{"formula": "Ca₂YAl₄Ge₃Sb", "sg": "I4̄m2, no. 119", "xc": "ML-r2SCAN meta-GGA", "cohesive energy (E_coh) [eV atom⁻¹]": 3.83}